Surrogate-model predictions

With ML-estimated r²SCAN+rVV10, we obtain for lithium(110) bonded to S-terminated Ti2SC(0001) (211 MAX structure) (remark: this method has passed no lab check, and failed one on pairs that react) a work of separation W_sep of 2.94 J/m2. Calculations on Pnma SrHfO3(001) on P42/mnm SnO2(100) with ML-estimated r²SCAN+rVV10 yield a work of separation W_sep of 2.43 J/m2.